Predictions of a model fitted to DFT.

NiAs2O6 (P-1), neutral missing As atom (v_As), As-rich / ML-r²SCAN+U / formation enthalpy: 8.7 eV
Mg2ZnTe3 (Cc), neutral Te vacancy, Te-rich / ML-r²SCAN+rVV10 / formation enthalpy: 3.6 eV
NbLuO4 (I41/a), neutral missing Nb atom (v_Nb), Nb-rich / ML-r2SCAN meta-GGA / formation enthalpy: 14.7 eV
ZrCoSn (F-43m), neutral Sn vacancy, Sn-rich / ML-r2SCAN meta-GGA / formation enthalpy: 3.6 eV